# Approximate values from a learned model for materials that may not exist

* orthorhombic Ba1 Lu24 O48 Sr11 (Imm2, #44): ML-HSE estimated band-gap energy 4.62 eV
* tetragonal Bi2 Mn4 O21 Sr10 (I-42m, #121): ML-HSE estimated band-gap energy 1.56 eV
* monoclinic As2 Cs1 Ge2 Rb1 (P21/c, #14): ML-HSE estimated band-gap energy 1.63 eV
* triclinic C11H12AuN3O (P-1, #2): ML-HSE estimated band-gap energy 3.64 eV
* tetragonal C2 Ge1 N4 (I-42d, #122): ML-HSE estimated band-gap energy 5.06 eV
* Li3La2Y2AgSe2S6 (P42): ML-HSE estimated band-gap energy 2.49 eV
* orthorhombic B2 Ga2 In2 Mn3 Te12 (Pmm2, #25): ML-HSE estimated band-gap energy 1.04 eV
* monoclinic Cl10 F15 K6 Na4 Nb5 O5 (Cm, #8): ML-HSE estimated band-gap energy 4.72 eV
* hexagonal Ag1 Cu1 Si1 (P-6m2, #187): ML-HSE estimated band-gap energy 0.00 eV
* tetragonal As1 Au8 Cu4 Ge3 S16 (I-42m, #121): ML-HSE estimated band-gap energy 0.00 eV
* orthorhombic N5 Ta1 V3 Zn2 (Amm2, #38): ML-HSE estimated band-gap energy 0.00 eV
* rhombohedral Mo16 S31 (R3m, #160): ML-GW (G0W0 from r2SCAN) estimated band-gap energy 0.97 eV
* trigonal Ca1 Mg5 Sb4 (P-3m1, #164): ML-HSE estimated band-gap energy 0.94 eV
* monoclinic Al4 K1 S3 Se6 (C2/m, #12): ML-HSE estimated band-gap energy 1.65 eV
* tetragonal Ba2 F1 H1 I2 (P-4m2, #115): ML-HSE estimated band-gap energy 4.44 eV
* hexagonal Ag1 Ba2 P1 Se1 (P63/mmc, #194): ML-HSE estimated band-gap energy 1.17 eV